trigonal caesium tellurite [No. 164] was studied in ML-DFT-r2SCAN, where its predicted direct band gap deformation potential ∂E_g,dir/∂ln V equals 0.85 eV.

trigonal InAgP4S6 [No. 143] was studied in ML-DFT-r2SCAN, where its predicted direct band gap deformation potential ∂E_g,dir/∂ln V equals 0.30 eV.

Within ML-DFT-r2SCAN, monoclinic Mg2K2O3 [No. 14] is found to have a predicted direct band gap deformation potential ∂E_g,dir/∂ln V of -6.39 eV.

Within ML-r2SCAN+U, rhombohedral CdNi2P2S8 [No. 148] is found to have a predicted direct band gap deformation potential ∂E_g,dir/∂ln V of 0.90 eV.

Within ML-r2SCAN+rVV10, orthorhombic ZnAgBSe3 [No. 33] is found to have a predicted direct band gap deformation potential ∂E_g,dir/∂ln V of -4.10 eV.

Within ML-r2SCAN+rVV10, orthorhombic SrBaS2 [No. 63] is found to have a predicted direct band gap deformation potential ∂E_g,dir/∂ln V of 2.02 eV.

Within ML-r2SCAN+rVV10, monoclinic Sr3AsP [No. 14] is found to have a predicted direct band gap deformation potential ∂E_g,dir/∂ln V of -1.81 eV.

Within ML-DFT-r2SCAN, rhombohedral ScHo3Se6 [No. 148] (remark: 4f levels left out) is found to have a predicted direct band gap deformation potential ∂E_g,dir/∂ln V of 0.95 eV.

triclinic PbW2O11Se2 [No. 2] was studied in ML-r2SCAN+rVV10, where its predicted direct band gap deformation potential ∂E_g,dir/∂ln V equals 3.33 eV.

Within ML-r2SCAN+rVV10, orthorhombic AgLaCdSeS2 [No. 63] is found to have a predicted direct band gap deformation potential ∂E_g,dir/∂ln V of -2.48 eV.

Within ML-DFT-r2SCAN, monoclinic C14H19NO2 [No. 4] is found to have a predicted direct band gap deformation potential ∂E_g,dir/∂ln V of 0.76 eV.

monoclinic In2Ag2S3Se [No. 5] was studied in ML-r2SCAN+rVV10, where its predicted direct band gap deformation potential ∂E_g,dir/∂ln V equals -1.18 eV.